Estimated by a model fitted to DFT

Al (110) on top of ZrN (100) | surrogate r2SCAN+rVV10 | W_sep 1.59 J m⁻²
LaMg (110) on top of ZnCN2 (110) | surrogate r2SCAN+rVV10 (remark: this method failed a lab check: work of separation) | W_sep 1.35 J m⁻²
Cmcm ScGe(111) on C2/m CuAl(11-2) | surrogate r2SCAN+rVV10 | W_sep 2.18 J m⁻²
ZrC (100) on top of ZnPdF6 (01-12) | surrogate r2SCAN+rVV10 (remark: this method failed a lab check: work of separation) | W_sep 2.89 J m⁻²